Estimates, from a fitted model

For each compound: ML-estimated band gap [electron-volts]; ML-estimated thermal conductivity κ [W/(cm K)]
BiBr0.43I0.57O 1.83, 0.0089
RbV2O6 2.24, 0.0182
LiBP4O12 8.26, 0.0292
Gd3Ta5Rh2O20 2.69, 0.0210
ZnTm2S1.82Se2.18 2.31, 0.0223
Sr7Ru4O19 0.46, 0.0208
TlSb3PbO6 2.54, 0.0115
RbGdZnTe3 2.04, 0.0087